Formula  Symmetry  Method  400–700 nm absorption cross section per volume of a sphere in water in the small-particle limit [μm²/μm³]
ordered ScTe0.8Se0.2  No. 17  ML-r²SCAN+rVV10  16.5
Pt2CoAl  No. 139  ML-DFT-r2SCAN  12.8
Nd5Y3Zn5Sn5Rh2  No. 123  ML-DFT-r2SCAN  14.3
TbTiIr  Cmcm  ML-DFT-r2SCAN  14.3
Ti2S  No. 194  ML-DFT-r2SCAN  13.7
La4Mg3Ir2  P2/m  ML-DFT-r2SCAN  20.1
La2NbRh3Be12  No. 12  ML-DFT-r2SCAN  16.9
Ca3Mg3Zn2Sn4  No. 12  ML-DFT-r2SCAN  9.4